{"compound": "Sm2MgRh2", "space_group": "Immm, No. 71", "system": "neutral missing Mg atom, at the Mg-rich extreme", "method": "ML-r2SCAN", "formation energy [eV]": 1.80}
{"compound": "Mg3ZrRh2", "space_group": "Fd-3m, No. 227", "system": "neutral missing Zr atom, at the Zr-rich extreme", "method": "ML-r2SCAN", "formation energy [eV]": 3.08}
{"compound": "GeSe2", "space_group": "I-42d, No. 122", "system": "neutral missing Ge atom, at the Ge-rich extreme", "method": "ML-r2SCAN", "formation energy [eV]": 2.26}
{"compound": "Ni3(ScO3)2", "space_group": "Pnnm, No. 58", "system": "neutral missing O atom, at the O-rich extreme", "method": "ML-r2SCAN", "formation energy [eV]": 5.09}
{"compound": "TmCoC2", "space_group": "Amm2, No. 38", "system": "neutral missing Tm atom, at the Tm-rich extreme", "method": "ML-r2SCAN", "formation energy [eV]": 5.03}
{"compound": "Fe4Al3B2", "space_group": "P4/mmm, No. 123", "system": "neutral missing Fe atom, at the Fe-rich extreme", "method": "ML-r2SCAN", "formation energy [eV]": 1.23}
{"compound": "Fe2RuZnN", "space_group": "P4/mmm, No. 123", "system": "neutral missing N atom, at the N-rich extreme", "method": "ML-r2SCAN", "formation energy [eV]": 0.83}
{"compound": "In6AlAs7", "space_group": "Cm, No. 8", "system": "neutral missing In atom, at the In-rich extreme", "method": "ML-r²SCAN+rVV10", "formation energy [eV]": 3.70}